amorphous Zn65Fe35 oxide
functional: ML-r2SCAN+rVV10
remark: a learned potential made the glass
Young's modulus: 91 GPa

a-Se0.6La0.4
functional: ML-r2SCAN+rVV10
remark: a learned potential made the glass
Young's modulus: 45 GPa

a-Zn0.54Sn0.23Ge0.23O1.46
functional: ML-r2SCAN+rVV10
remark: a learned potential made the glass
Young's modulus: 97 GPa

a-Zr0.38Mg0.24Hf0.23La0.15O1.685
functional: ML-r2SCAN+rVV10
remark: a learned potential made the glass
Young's modulus: 126 GPa

a-As18Ga20S62
functional: ML-r2SCAN+rVV10
remark: a learned potential made the glass
Young's modulus: 24 GPa

a-Zn0.36Sn0.27Si0.19Ga0.18O1.55
functional: ML-r2SCAN+rVV10
remark: a learned potential made the glass
Young's modulus: 101 GPa

a-As14Ge17Se69
functional: ML-r2SCAN+rVV10
remark: a learned potential made the glass
Young's modulus: 14 GPa

a-Se0.6S0.3Ag0.1
functional: ML-r2SCAN+rVV10
remark: a learned potential made the glass
Young's modulus: 16 GPa

amorphous B17Cr8Mo3Ta72 alloy
functional: ML-DFT (r2SCAN)
remark: a learned potential made the glass; the modulus is about 15% above a fully relaxed glass's
Young's modulus: 176 GPa

a-Si0.84Mg0.11P0.05O1.915
functional: ML-r2SCAN+rVV10
remark: a learned potential made the glass
Young's modulus: 69 GPa

amorphous Al82Zr18 oxynitride with 50% N
functional: ML-r2SCAN+rVV10
remark: a learned potential made the glass
Young's modulus: 181 GPa

amorphous Fe53P36Si11
functional: ML-DFT (r2SCAN)
remark: a learned potential made the glass; the modulus is about 15% above a fully relaxed glass's
Young's modulus: 162 GPa

amorphous Ge56Si20Se24
functional: ML-r2SCAN+rVV10
remark: a learned potential made the glass
Young's modulus: 67 GPa

a-Bi37Sb23Se40
functional: ML-r2SCAN+rVV10
remark: a learned potential made the glass
Young's modulus: 27 GPa

a-Bi0.53Si0.47O1.735
functional: ML-r2SCAN+rVV10
remark: a learned potential made the glass
Young's modulus: 56 GPa

amorphous B18C5Co69Ga8 alloy
functional: ML-DFT (r2SCAN)
remark: a learned potential made the glass; the modulus is about 15% above a fully relaxed glass's
Young's modulus: 170 GPa

amorphous Sn74Mo21Hf5 oxide
functional: ML-r2SCAN+rVV10
remark: a learned potential made the glass
Young's modulus: 108 GPa

a-Ge29S50Se21
functional: ML-r2SCAN+rVV10
remark: a learned potential made the glass
Young's modulus: 13 GPa

a-In0.72Ti0.16Al0.12O1.58
functional: ML-r2SCAN+rVV10
remark: a learned potential made the glass
Young's modulus: 112 GPa

a-B41Fe50Zr9
functional: ML-DFT (r2SCAN)
remark: a learned potential made the glass; the modulus is about 15% above a fully relaxed glass's
Young's modulus: 209 GPa

a-B35C8Fe53Ta4
functional: ML-DFT (r2SCAN)
remark: a learned potential made the glass; the modulus is about 15% above a fully relaxed glass's
Young's modulus: 226 GPa

amorphous Al51Nb27Li22 oxide
functional: ML-r2SCAN+rVV10
remark: a learned potential made the glass
Young's modulus: 109 GPa

a-La0.46Si0.3K0.24O1.41
functional: ML-r2SCAN+rVV10
remark: a learned potential made the glass
Young's modulus: 60 GPa

amorphous La45Si33In22 oxide
functional: ML-r2SCAN+rVV10
remark: a learned potential made the glass
Young's modulus: 80 GPa

amorphous Sn58In27Ga15 oxide
functional: ML-r2SCAN+rVV10
remark: a learned potential made the glass
Young's modulus: 123 GPa

a-C45H46Zr9 (1.920 g/cc)
functional: ML-r2SCAN+rVV10
remark: a learned potential made the glass
Young's modulus: 115 GPa

amorphous Fe68P6Si26
functional: ML-DFT (r2SCAN)
remark: a learned potential made the glass; the modulus is about 15% above a fully relaxed glass's
Young's modulus: 165 GPa

a-Si0.89B0.11 (2.199 g/cc)
functional: ML-r2SCAN+rVV10
remark: a learned potential made the glass
Young's modulus: 113 GPa

non-crystalline MgTiSiAlO$_{x}$ (Mg:Ti:Si:Al = 30:30:21:19)
functional: ML-r2SCAN+rVV10
remark: a learned potential made the glass
Young's modulus: 111 GPa

amorphous P53B34N13 at 2.576 g/cm³
functional: ML-r2SCAN+rVV10
remark: a learned potential made the glass
Young's modulus: 161 GPa

a-Si0.46Al0.34Ge0.2O1.83
functional: ML-r2SCAN+rVV10
remark: a learned potential made the glass
Young's modulus: 74 GPa

amorphous Al69Ti24Y7 oxide
functional: ML-r2SCAN+rVV10
remark: a learned potential made the glass
Young's modulus: 147 GPa